Rough figures, taken from calculations and perturbed at random.

As for Na diffusing interstitially in monoclinic ZrO₂ (q = +1), the migration barrier within the (-1 0 2) plane with approximate DFT-r2SCAN comes out at about 2.70 eV.
Method: approximate PBE0; property: (0/-) level relative to the valence band maximum; structure: the Mg(Al)–V(N) complex in 2H-AlN; value: 5.19 eV.
For Si migration by the vacancy mechanism in Ge (Fd-3m, diamond-cubic, on Ge's site, paired with a vacancy of Ge, charge -2, unpaired electrons: 2) (remark: The lowest form has the vacancy as far from the guest as the definition allows, so they may repel, and be kept together only by the definition; At the lowest form or the saddle a carrier is only weakly bound, and spreads over much of the supercell; If the spin changes on the way, to 0 unpaired electrons, the barrier in r2SCAN could be as low as 0.39 eV; If the spin changes on the way, to 0 unpaired electrons, the barrier in HSE06 could be as low as 0.41 eV), the ΔEm for 3D migration expected from approximate DFT-r2SCAN is 0.40 eV.
In approximate DFT-r2SCAN, the ΔEm for 3D migration associated with He migration by the interstitial mechanism in TiN (Fm-3m, rock-salt) is 0.58 eV.
For the binding energy Eb (energy cost of separating the pair) for n-type limit, EF = Ec for the Sn(Ga)–Fᵢ complex in ZnGaInO₄ (P2/m, monoclinic, an ordered alloy) (remark: F_i can rearrange into a lower defect), the approximate DFT-HSE06 value is 0.98 eV.
The predicted highest solute-jump saddle-point energy Esp for Zn migration by the vacancy mechanism in Ti (P63/mmc, hcp, on Ti's site, paired with a vacancy of Ti), using approximate DFT-r2SCAN, is 0.70 eV.
Approximate DFT-r2SCAN puts the energy at the Si site in the second atomic layer of Si₀.₅Ge₀.₅ relative to the main interface site for As in place of Ge or Si at the interface of Si0.5Ge0.5 on Ge(001) (1.55×10¹⁴ per cm²) (remark: the alloy is an ordered stand-in) at about 0.1 eV.
For the binding energy Eb (energy cost of separating the pair) for neutral defects of the Si(Al)–Ti(Al) complex in wurtzite AlN (P6₃mc, hexagonal), approximate DFT-HSE06 yields about 1.03 eV.
The table lists the approximate DFT-r2SCAN change in the band offsets of Al₀.₂₅Ga₀.₇₅As relative to GaAs for Bi in place of As at the interface of Al0.25Ga0.75As on GaAs(001) (0.78×10¹⁴ per cm²) as about 0.0 eV.
Going by approximate DFT-HSE06, the binding energy Eb (energy cost of separating the pair) for neutral defects for In on Si's site next to N on Si's site in diamond cubic Si (Fd-3m) should be about 1.77 eV.
When Na diffusing interstitially in diamond-cubic Ge (q = +1) is treated with approximate DFT-HSE06, the ΔEm for 3D migration is 0.8 eV.
The approximate DFT-r2SCAN number for the ΔE_seg (InP bulk → interface) of substitutional O on the As or P site at the In₀.₅Ga₀.₅As/InP(001) heterointerface (1.43×10¹⁴ per cm²) is about -0.05 eV.
Modelling Cl migration by the vacancy mechanism in GeO2 (P3121, α-quartz, on O's site, paired with a vacancy of O, charge +1) with approximate DFT-HSE06, one finds that the highest solute-jump saddle-point energy Esp is 3.94 eV.
